Task: estimate the ML-HSE06 hybrid DFT result for Ba2SnS5 (P2_1/c).
Answer: estimated bandgap 2.89 eV

Task: estimate the ML-r2SCAN+rVV10 with HSE06 band edges result for chromium(110) on top of lanthanum scandate (100).
Answer: barrier height ΦBn 1.45 eV

Q: What does ML-HSE06+SOC give for the junction between indium arsenide and GaAsSb (18.75% Sb), (001) orientation, at the in-plane lattice constant of GaAs (remark: this method failed a lab check)?
A: The conduction band discontinuity ΔEc (positive if higher in GaAs0.8125Sb0.1875) is 0.59 eV.

Task: estimate the ML-r2SCAN meta-GGA result for GdIrSi3 (I4mm).
Answer: ρ(300 K) 30.6 μΩ-cm

Task: estimate the ML-r2SCAN+rVV10 result for Te17H12Cl2N2O2Pb (P-1).
Answer: bulk elastic modulus 15.4 GPa

Q: What does ML-r2SCAN+rVV10 with HSE06 band edges give for tetragonal Pt3Ge(211) deposited on ilmenite-type calcium stannate (01-12), coincidence cell 2 (remark: this method failed a lab check)?
A: The barrier height ΦBn is 1.75 eV.

Task: estimate the ML-r2SCAN and r2SCAN+rVV10 result for Si3Te5S (P2_1/c).
Answer: high-frequency dielectric constant ε∞ 7.21

Q: What does ML-r2SCAN meta-GGA give for PtSc on a hafnium oxide substrate (remark: a learned potential made the glass)?
A: The unrelaxed Wad is 3.13 J m⁻².

Task: estimate the ML model of a dielectric-dependent hybrid+SOC result for the junction between sodium niobate and KNb0.75Sb0.25O3, (001) orientation, at the in-plane lattice constant of NdGaO3 (remark: this method failed a lab check).
Answer: conduction band discontinuity ΔEc (positive if higher in KNb0.75Sb0.25O3) -0.28 eV

Q: What does an ML model of a dielectric-dependent hybrid+SOC give for the junction between β-(Al0.375Ga0.625)2O3 and β-(Al0.75Ga0.25)2O3, (010) orientation, at the in-plane lattice constant of β-Ga2O3 (remark: this method failed a lab check)?
A: The conduction band discontinuity ΔEc (positive if higher in β-Al1.5Ga0.5O3) is 0.69 eV.

Q: What does ML-r2SCAN meta-GGA give for MgAg6In(211) (P4/mmm)?
A: The surface energy is 0.92 J m⁻².

Task: estimate the ML-r2SCAN+U result for BaPu4O12 (Im-3m) (remark: without LO-TO splitting).
Answer: highest-frequency Γ mode without LO–TO splitting 677 cm⁻¹